ML-r2SCAN predicts that the (301) surface of MgC2O4 [Pmna] (from the bulk band edges) has an ionization potential of 7.82 eV.
ML-r2SCAN predicts that nickel tin oxide (NiSn2O5) [Cc] has a mean lattice thermal conductivity with one isotope of each element at 300 K by the Boltzmann equation in r2SCAN of 11.3 W/(m K).
ML-r2SCAN predicts that zirconium copper silicide (Zr3Cu4Si4) [Immm] has a resistivity at 300 K of 42.4 μΩ cm.
an ML model of a dielectric-dependent hybrid + SOC gives β-In0.5Ga1.5O3/β-Al1.5In0.5O3 on β-Ga2O3(010) (remark: this method failed a lab check) a hole barrier from the first layer into the second of 0.26 eV.